Machine-learning estimates, not calculations

Calculations on interstitial Cr diffusion in HfO2 in Pca21 (polar orthorhombic, charge +6) with ML-predicted HSE06 yield a migration barrier of 2.51 eV.